Neural-network predictions for possibly hypothetical materials

monoclinic MgGaSeS (Cc, No. 9), at 300 K by ML-r²SCAN → frequency below which heat is carried (50%) 40 cm-1
tetragonal Nd4Mn3O8 (I4/mmm, No. 139), (105) facet by ML-r2SCAN+U → filled surface states above valence top 0.23 eV
amorphous Te0.78Ta0.17Zr0.05O2.08 by ML-r2SCAN with HSE06's shift (remark: a learned potential made the glass; this method failed a lab check) → refractive index at 633 nm 2.17
tetragonal AgGeOSe (P-4m2, No. 115) by ML-r2SCAN+rVV10 → colour CIELAB (L*) 54